# Approximate values from a learned model for possibly hypothetical materials (not calculations)

When CdLa3Pd8 [R3m] is calculated with ML-DFT-r2SCAN, the resistivity–mean free path product along the worst axis is 31.2 ×10⁻¹⁶ Ω m².
When AgGaZn12Mg10 [#65] is calculated with ML-DFT-r2SCAN, the imaginary part of the interband dielectric function at 5 eV is 1.46.